Surrogate-model predictions for real and hypothetical materials.

Calculations on the (100) surface of Se2O5 (space group P21) (from the bulk band edges) with ML-HSE yield a valence band maximum below the vacuum level of 9.55 eV.
Calculations on the (010) surface plane of Fe8O15Sb2 (space group P-1) (from the bulk band edges) with ML-HSE yield a valence band maximum below the vacuum level of 6.41 eV.
With ML-r²SCAN, we obtain for the (111) surface plane of Ga3LaS7Sn (space group P2_1/c) (from the bulk band edges) a valence band maximum below the vacuum level of 6.01 eV.
Calculations on the (010) surface plane of GeK2PbS4 (space group P2_1/c) (from the bulk band edges) with ML-HSE yield a valence band maximum below the vacuum level of 5.20 eV.
Calculations on the (11-1) surface plane of Ba3O4Zn (space group P2_1/m) (from the bulk band edges) with ML-HSE yield a valence band maximum below the vacuum level of 3.98 eV.
Calculations on the (100) surface plane of As3Ge2Mg2P (space group C2) (from the bulk band edges) with ML-HSE yield a valence band maximum below the vacuum level of 5.55 eV.
Calculations on the (110) surface of Cu2HgSiTe4 (space group P2221) (from the bulk band edges) with ML-HSE yield a valence band maximum below the vacuum level of 5.16 eV.
Calculations on the (01-1) surface plane of Ba2NbO6Rh (space group P-1) (from the bulk band edges) with ML-r2SCAN+rVV10 yield a valence band maximum below the vacuum level of 4.23 eV.
Calculations on the (011) surface of Sb2Cr6O21 (space group P-1) (from the bulk band edges) with ML-HSE yield a valence band maximum below the vacuum level of 8.95 eV.
Calculations on the (001) surface plane of Hg3O7Si2 (space group P2_1/c) (from the bulk band edges) with ML-r²SCAN yield a valence band maximum below the vacuum level of 6.88 eV.
With ML-r²SCAN, we obtain for the (110) surface plane of Gd2I2KNO (space group Cmme) (from the bulk band edges) a valence band maximum below the vacuum level of 4.55 eV.
Calculations on the (3-2-12) surface plane of F6GeRa (space group R-3) (from the bulk band edges) with ML-HSE yield a valence band maximum below the vacuum level of 10.85 eV.
Calculations on the (102) surface plane of BeS4Zn3 (space group I-42m) (from the bulk band edges) with ML-r²SCAN yield a valence band maximum below the vacuum level of 6.40 eV.
With ML-HSE, we obtain for the (001) surface plane of Mg2MnO4V (space group I-4m2) (from the bulk band edges) a valence band maximum below the vacuum level of 3.24 eV.
With ML-r²SCAN, we obtain for the (110) surface plane of O4Rh2Y (space group C2/c) (from the bulk band edges) a valence band maximum below the vacuum level of 4.12 eV.
With ML-HSE, we obtain for the (110) surface plane of O4SbSc (space group I4_1md) (from the bulk band edges) a valence band maximum below the vacuum level of 8.92 eV.